{"formula": "SrHf0.5Sn0.5O3/K0.5Ag0.5NbO3 heterojunction grown on SrSn0.75Ti0.25O3(001)", "xc": "an ML model of a dielectric-dependent hybrid+SOC", "remark": "this method failed a lab check", "hole barrier from the first layer into the second layer [eV]": -1.00}
{"formula": "β-(Al0.25Ga0.75)2O3/β-Al0.5In0.5GaO3 heterojunction grown on β-AlIn0.25Ga0.75O3(001)", "xc": "an ML model of a dielectric-dependent hybrid+SOC", "remark": "this method failed a lab check", "hole barrier from the first layer into the second layer [eV]": -0.24}
{"formula": "SrSnO3/KTaO3 heterojunction grown on PrScO3(001)", "xc": "an ML model of a dielectric-dependent hybrid+SOC", "remark": "this method failed a lab check", "hole barrier from the first layer into the second layer [eV]": -0.49}
{"formula": "PbSn0.25Ti0.75O3/CaSnO3 heterojunction grown on La0.5Bi0.5Ga0.75Sc0.25O3(001)", "xc": "an ML model of a dielectric-dependent hybrid+SOC", "remark": "this method failed a lab check", "hole barrier from the first layer into the second layer [eV]": 1.83}
{"formula": "CaHfO3/PbSnO3 heterojunction grown on Ca0.5Pb0.5SnO3(001)", "xc": "an ML model of a dielectric-dependent hybrid+SOC", "remark": "this method failed a lab check", "hole barrier from the first layer into the second layer [eV]": -0.95}
{"formula": "PbTiO3/K0.5Ag0.5Ta0.75Sb0.25O3 on KTa0.5Nb0.5O3(001)", "xc": "an ML model of a dielectric-dependent hybrid+SOC", "remark": "this method failed a lab check", "hole barrier from the first layer into the second layer [eV]": 1.13}
{"formula": "La0.5Bi0.5ScO3/ScLuO3 heterojunction grown on KTaO3(001)", "xc": "an ML model of a dielectric-dependent hybrid+SOC", "remark": "this method failed a lab check", "hole barrier from the first layer into the second layer [eV]": 0.44}
{"formula": "YScO3/AgNbO3 on LaScO3(001)", "xc": "an ML model of a dielectric-dependent hybrid+SOC", "remark": "this method failed a lab check", "hole barrier from the first layer into the second layer [eV]": -0.86}
{"formula": "PbHfO3/Ba0.5Sr0.5ZrO3 heterojunction grown on Sr0.5Pb0.5ZrO3(001)", "xc": "an ML model of a dielectric-dependent hybrid+SOC", "remark": "this method failed a lab check", "hole barrier from the first layer into the second layer [eV]": 1.16}
{"formula": "LaYO3/BiScO3 heterojunction grown on PbZr0.75Sn0.25O3(001)", "xc": "an ML model of a dielectric-dependent hybrid+SOC", "remark": "this method failed a lab check", "hole barrier from the first layer into the second layer [eV]": -0.77}
{"formula": "β-AlGaO3/β-Al0.75In0.25GaO3 heterojunction grown on β-Al1.25Ga0.75O3(001)", "xc": "an ML model of a dielectric-dependent hybrid+SOC", "remark": "this method failed a lab check", "hole barrier from the first layer into the second layer [eV]": -0.15}
{"formula": "SrHfO3/K0.5Ag0.5TaO3 heterojunction grown on K0.5Na0.5NbO3(001)", "xc": "an ML model of a dielectric-dependent hybrid+SOC", "remark": "this method failed a lab check", "hole barrier from the first layer into the second layer [eV]": -0.54}
{"formula": "PbZr0.75Sn0.25O3/KTaO3 heterojunction grown on Sr0.5Pb0.5Zr0.25Sn0.75O3(001)", "xc": "an ML model of a dielectric-dependent hybrid+SOC", "remark": "this method failed a lab check", "hole barrier from the first layer into the second layer [eV]": 0.67}
{"formula": "K0.5Ag0.5Ta0.5Nb0.5O3/Sr0.5Pb0.5HfO3 heterojunction grown on Ba0.5Pb0.5Sn0.5Ti0.5O3(001)", "xc": "an ML model of a dielectric-dependent hybrid+SOC", "remark": "this method failed a lab check", "hole barrier from the first layer into the second layer [eV]": -0.63}
{"formula": "BaZr0.75Ti0.25O3/BiAl0.5Sc0.5O3 heterojunction grown on KTaO3(001)", "xc": "an ML model of a dielectric-dependent hybrid+SOC", "remark": "this method failed a lab check", "hole barrier from the first layer into the second layer [eV]": -0.88}
{"formula": "β-Al0.5In0.5GaO3/β-(Al0.75Ga0.25)2O3 heterojunction grown on β-Ga2O3(001)", "xc": "an ML model of a dielectric-dependent hybrid+SOC", "remark": "this method failed a lab check", "hole barrier from the first layer into the second layer [eV]": 0.52}
{"formula": "NaTaO3/Ba0.5Sr0.5TiO3 heterojunction grown on GdScO3(001)", "xc": "an ML model of a dielectric-dependent hybrid+SOC", "remark": "this method failed a lab check", "hole barrier from the first layer into the second layer [eV]": -0.46}
{"formula": "BaTiO3/Sr0.5Pb0.5Zr0.5Sn0.5O3 on PrScO3(001)", "xc": "an ML model of a dielectric-dependent hybrid+SOC", "remark": "this method failed a lab check", "hole barrier from the first layer into the second layer [eV]": -0.34}
{"formula": "SrZrO3/BiYO3 heterojunction grown on PbHf0.75Sn0.25O3(001)", "xc": "an ML model of a dielectric-dependent hybrid+SOC", "remark": "this method failed a lab check", "hole barrier from the first layer into the second layer [eV]": -1.47}
{"formula": "SrSnO3/LaScO3 heterojunction grown on LSAT(001)", "xc": "an ML model of a dielectric-dependent hybrid+SOC", "remark": "this method failed a lab check", "hole barrier from the first layer into the second layer [eV]": -0.87}
{"formula": "β-(Y0.75In0.25)2O3/β-AlGaO3 heterojunction grown on β-Ga2O3(010)", "xc": "an ML model of a dielectric-dependent hybrid+SOC", "remark": "this method failed a lab check", "hole barrier from the first layer into the second layer [eV]": 0.06}
{"formula": "β-Al0.5In0.5GaO3/β-(Al0.75In0.25)2O3 heterojunction grown on β-Al0.5In0.25Ga1.25O3(010)", "xc": "an ML model of a dielectric-dependent hybrid+SOC", "remark": "this method failed a lab check", "hole barrier from the first layer into the second layer [eV]": 0.45}
{"formula": "β-(Al0.625Ga0.375)2O3/β-Ga2O3 heterojunction grown on β-Al1.5Ga0.5O3(−201)", "xc": "an ML model of a dielectric-dependent hybrid+SOC", "remark": "this method failed a lab check", "hole barrier from the first layer into the second layer [eV]": -0.32}
{"formula": "β-Al1.5Ga0.5O3/β-AlGaO3 on β-Al0.5Ga1.5O3(001)", "xc": "an ML model of a dielectric-dependent hybrid+SOC", "remark": "this method failed a lab check", "hole barrier from the first layer into the second layer [eV]": -0.17}
{"formula": "β-Al0.5In0.5GaO3/β-(Al0.375Ga0.625)2O3 heterojunction grown on β-In0.5Ga1.5O3(001)", "xc": "an ML model of a dielectric-dependent hybrid+SOC", "remark": "this method failed a lab check", "hole barrier from the first layer into the second layer [eV]": 0.17}
{"formula": "β-Ga2O3/β-AlIn0.25Ga0.75O3 heterojunction grown on β-Al0.5In0.25Ga1.25O3(010)", "xc": "an ML model of a dielectric-dependent hybrid+SOC", "remark": "this method failed a lab check", "hole barrier from the first layer into the second layer [eV]": 0.08}
{"formula": "β-AlIn0.5Ga0.5O3/β-(Al0.375Ga0.625)2O3 heterojunction grown on β-Al1.5In0.5O3(010)", "xc": "an ML model of a dielectric-dependent hybrid+SOC", "remark": "this method failed a lab check", "hole barrier from the first layer into the second layer [eV]": -0.07}
{"formula": "K0.5Na0.5NbO3/NaTa0.75Nb0.25O3 heterojunction grown on Y0.5Bi0.5Ga0.25Lu0.75O3(001)", "xc": "an ML model of a dielectric-dependent hybrid+SOC", "remark": "this method failed a lab check", "hole barrier from the first layer into the second layer [eV]": 0.20}
{"formula": "SrGe0.25Sn0.75O3/Ba0.5Pb0.5TiO3 on Ba0.5Ca0.5Hf0.75Ge0.25O3(001)", "xc": "an ML model of a dielectric-dependent hybrid+SOC", "remark": "this method failed a lab check", "hole barrier from the first layer into the second layer [eV]": -1.31}
{"formula": "β-Ga2O3/β-AlGaO3 heterojunction grown on β-AlIn0.25Ga0.75O3(001)", "xc": "an ML model of a dielectric-dependent hybrid+SOC", "remark": "this method failed a lab check", "hole barrier from the first layer into the second layer [eV]": 0.10}
{"formula": "Ba0.5Ca0.5Zr0.75Sn0.25O3/SrZrO3 heterojunction grown on Ba0.5Sr0.5ZrO3(001)", "xc": "an ML model of a dielectric-dependent hybrid+SOC", "remark": "this method failed a lab check", "hole barrier from the first layer into the second layer [eV]": -0.01}
{"formula": "BaHf0.75Ge0.25O3/PbTiO3 heterojunction grown on SrTiO3(001)", "xc": "an ML model of a dielectric-dependent hybrid+SOC", "remark": "this method failed a lab check", "hole barrier from the first layer into the second layer [eV]": -1.42}